Rough figures, taken from calculations and perturbed at random

* 4H-SiC, Ge replacing a Si atom next to a C vacancy: approximate HSE06 reaction energy gain for Ge_Si(0) + v_C(0) → Ge_Si–v_C(0) 0.46 eV
* polar orthorhombic HfO2, complex of Sr on the Hf site and substitutional Y on the Hf sublattice: approximate HSE06 (remark: the host may rearrange around Sr_Hf(+1)) reaction energy gain for Sr_Hf(+1) + Y_Hf(-1) → Sr_Hf–Y_Hf(0) 0.31 eV
* wurtzite AlN, B_Al-S_N pair: approximate HSE06 energy released by the reaction B_Al(0) + S_N(0) + e⁻ → B_Al–S_N(-1) 1.64 eV
* α-Al2O3, nearest-neighbor pair of La on the Al site and C at an Al site: approximate HSE06 binding energy of the pair in charge state -1 0.95 eV
* monoclinic ZrO2, Ti(Zr) diffusing via V(Zr) in the -4 charge state: approximate HSE06 migration barrier (along [0 0 1]) 2.25 eV
* wurtzite GaN, substitutional Ca on the Ga sublattice next to a Ge atom occupying a Ga site: approximate HSE06 binding energy of the 0 complex 0.33 eV
* beta-Ga2O3 in C2/m, Mg-on-Ga substitution paired with the Mg_Ga substitutional defect at nearest-neighbour distance: approximate HSE06 Fermi-level-dependent binding energy at the conduction band's bottom -0.38 eV
* cubic diamond (C), single S atom replacing C adjacent to Ge occupying one C site: approximate HSE06 binding energy of the pair in charge state +2 -0.54 eV
* InGaZnO4 in P2/m, oxygen vacancy paired with the oxygen vacancy, an ordered alloy: approximate HSE06 (remark: v_O–v_O(+4) may not be converged) complex binding energy, v_O(+2) + v_O(+2) → v_O–v_O(+4) -0.55 eV
* h-BN in P63/mmc, Al_B-N_B complex: approximate HSE06 location of ε(+1/0) above the valence band edge 2.35 eV
* alpha-quartz SiO2, F on O's site next to Zr on Si's site: approximate HSE06 energy released by the reaction F_O(+1) + Zr_Si(0) → F_O–Zr_Si(+1) 1.36 eV
* rutile GeO2 in P42/mnm, N at an O site beside Al at a Ge site: approximate HSE06 -1/-2 ionization level above the VBM 2.74 eV
* diamond cubic Si in Fd-3m, Pt substituting for Si: approximate HSE06 +2/+1 level, VBM-referenced -0.32 eV
* Hf0.5Zr0.5O2 in hafnia's polar orthorhombic form, with Hf and Zr in alternate (001) planes, one Sc atom in place of a host Hf atom immediately neighbouring Ga substituting for Hf: approximate HSE06 (remark: Ga_Hf–Sc_Hf(-4) can rearrange into a lower defect; some electrons of Ga_Hf–Sc_Hf(-4) may be the host's own; the host may rearrange around Ga_Hf–Sc_Hf(-4); some electrons of Ga_Hf(-3) may be the host's own; the host may rearrange around Ga_Hf(-3)) binding energy associated with Ga_Hf(-3) + Sc_Hf(-1) → Ga_Hf–Sc_Hf(-4) -0.14 eV
* diamond-cubic Ge, As on Ge's site next to As on Ge's site: approximate HSE06 ε(+2/+1) referenced to the valence band edge -0.1 eV
* bixbyite Y2O3, vacancy-mediated C_O (V_O partner), q = -2: approximate r2SCAN (remark: At the highest saddle the closed shell isn't the lowest electronic state) migration barrier (in all three dimensions) 2.44 eV